Properties predicted by machine learning for real and hypothetical materials (not simulated directly):

| formula | symmetry | system | theory | κL along c [W/m·K] |
|---|---|---|---|---|
| Sr3Sc2MoO9 | P-3m1 | at 300 K | ML-r2SCAN | 2.79 |